Machine-learning estimates, not calculations

Formula & Method & Remark & Result \\
\hline
cubic BN(110)/orthorhombic ScAlO3(001) & ML-estimated r²SCAN+rVV10 & - & work per unit area to separate the interface into two free surfaces 1.9 J/m² \\
cubic PrMg(110)/tetragonal Ti2N(111) & ML-estimated r²SCAN+rVV10 & - & work per unit area to separate the interface into two free surfaces 2.43 J/m² \\
TiSi2(001) (Cmcm)/cubic Si(100) & ML-estimated r²SCAN+rVV10 & this method failed a lab check: work of separation & work per unit area to separate the interface into two free surfaces 1.85 J/m² \\
tetragonal Gd2BiO2(101)/tetragonal Nb5Te4(110) & ML-estimated r²SCAN+rVV10 & - & work per unit area to separate the interface into two free surfaces 0.85 J/m² \\
Fm-3m HfN(100) on Pmn21 Te2SO7(010) & ML-estimated r²SCAN+rVV10 & this method failed a lab check: work of separation & work per unit area to separate the interface into two free surfaces 1.46 J/m² \\
cubic Au(111)/hexagonal BaAgSb(10-10) & ML-estimated r²SCAN+rVV10 & this method failed a lab check: work of separation & work per unit area to separate the interface into two free surfaces 1.31 J/m² \\
cubic Cu(111)/tetragonal TaO2(101) & ML-estimated r²SCAN+rVV10 & - & work per unit area to separate the interface into two free surfaces 1.85 J/m² \\
orthorhombic TaB(111)/tetragonal Tb2O2Te(101) & ML-estimated r²SCAN+rVV10 & this method failed a lab check: work of separation & work per unit area to separate the interface into two free surfaces 1.64 J/m² \\
hexagonal Zr5Si3(0001)/cubic Co2MnSi(111) & ML-estimated r²SCAN+rVV10 & - & work per unit area to separate the interface into two free surfaces 4.11 J/m² \\
cubic VRh3(100)/cubic TiRu(111) & ML-estimated r²SCAN+rVV10 & - & work per unit area to separate the interface into two free surfaces 5.04 J/m² \\
tetragonal TbVO4(100)/tetragonal CuGaSe2(110) & ML-estimated r²SCAN+rVV10 & - & work per unit area to separate the interface into two free surfaces 0.56 J/m² \\
hexagonal Ti2AlN(0001)/trigonal MgO2H2(0001) & ML-estimated r²SCAN+rVV10 & this method failed a lab check: work of separation & work per unit area to separate the interface into two free surfaces 0.63 J/m² \\
hexagonal Os(10-11)/cubic TiN(100) & ML-estimated r²SCAN+rVV10 & - & work per unit area to separate the interface into two free surfaces 3.01 J/m² \\
cubic Mg2GeO4(110)/orthorhombic LaScO3(100) & ML-estimated r²SCAN+rVV10 & - & work per unit area to separate the interface into two free surfaces 3.11 J/m² \\
Pnma CaZrO3(100) on Pnma SrSnO3(001) & ML-estimated r²SCAN+rVV10 & - & work per unit area to separate the interface into two free surfaces 3.07 J/m² \\
orthorhombic BaZnOS(110)/cubic ScPdSb(110) & ML-estimated r²SCAN+rVV10 & - & work per unit area to separate the interface into two free surfaces 1.58 J/m² \\
P4/mmm FePt(100) on I4/mcm Fe2B(001) & ML-estimated r²SCAN+rVV10 & - & work per unit area to separate the interface into two free surfaces 4.81 J/m² \\
Sr(111) on MgO(001) (rock salt structure) & ML-estimated r²SCAN+rVV10 & this method failed a lab check: a work of adhesion's change between two substrates & reversible work per unit area to separate the interface into two free surfaces 0.27 J/m² \\
Nb(110) on LaB6(111) (calcium hexaboride structure) & ML-estimated r²SCAN+rVV10 & this method has passed no lab check, and failed one on pairs that react & reversible work per unit area to separate the interface into two free surfaces 3.44 J/m² \\
cubic RbCl(110)/tetragonal ZrGeO4(112) & ML-estimated r²SCAN+rVV10 & - & work per unit area to separate the interface into two free surfaces 0.61 J/m² \\
cubic TaC(100)/tetragonal NbAs(001) & ML-estimated r²SCAN+rVV10 & - & work per unit area to separate the interface into two free surfaces 3.2 J/m² \\
Sb(0001)/TiO2-terminated BaTiO3(001) interface & ML-estimated r²SCAN+rVV10 & this method failed a lab check: a work of adhesion's change between two substrates & reversible work per unit area to separate the interface into two free surfaces 0.39 J/m² \\
I-42d CdGeAs2(100) on Fm-3m CaS(100) & ML-estimated r²SCAN+rVV10 & - & work per unit area to separate the interface into two free surfaces 0.63 J/m² \\
tetragonal CaWO4(001)/cubic BeSe(100) & ML-estimated r²SCAN+rVV10 & - & work per unit area to separate the interface into two free surfaces 1.11 J/m² \\
Sc(0001)/RuB2(110) interface & ML-estimated r²SCAN+rVV10 & this method has passed no lab check, and failed one on pairs that react & reversible work per unit area to separate the interface into two free surfaces 4.77 J/m² \\
P-3m1 SiTe2(10-10) on P-3m1 MgI2(01-11) & ML-estimated r²SCAN+rVV10 & this method failed a lab check: work of separation & work per unit area to separate the interface into two free surfaces 0.16 J/m² \\
cubic Mo3Ge(100)/cubic LaCd(100) & ML-estimated r²SCAN+rVV10 & - & work per unit area to separate the interface into two free surfaces 2.97 J/m² \\
orthorhombic Ru2Si(010)/cubic Au(110) & ML-estimated r²SCAN+rVV10 & - & work per unit area to separate the interface into two free surfaces 2.86 J/m² \\
P63/mmc WB2(10-12) on Fm-3m TiN(100) & ML-estimated r²SCAN+rVV10 & - & work per unit area to separate the interface into two free surfaces 2.6 J/m² \\
hexagonal Pd2Si(10-10)/rhombohedral ZnSnF6(01-12) & ML-estimated r²SCAN+rVV10 & this method failed a lab check: work of separation & work per unit area to separate the interface into two free surfaces 0.5 J/m² \\
cubic NbC(100)/hexagonal LaCu2(0001) & ML-estimated r²SCAN+rVV10 & - & work per unit area to separate the interface into two free surfaces 2.17 J/m² \\
orthorhombic Cu2GeTe3(010)/orthorhombic Ga(100) & ML-estimated r²SCAN+rVV10 & - & work per unit area to separate the interface into two free surfaces 0.65 J/m² \\